crystal & space group & method & highest polar longitudinal optical phonon frequency [cm⁻¹] \\
\hline
BaNi(CO3)2 & R-3c & ML-r²SCAN & 1568 \\